Rough figures, taken from calculations and perturbed at random

We ran approximate HSE06 on Nb on Zr's site next to interstitial F in baddeleyite (ZrO2) (remark: Nb_Zr–F_i(+2) can rearrange into a lower defect; Nb_Zr–F_i(+2) is lower with its parts further apart; Nb_Zr–F_i can rearrange into a lower defect; the host may rearrange around Nb_Zr–F_i(+2)) and found that its E(+2/+1) − E_VBM is 0.14 eV.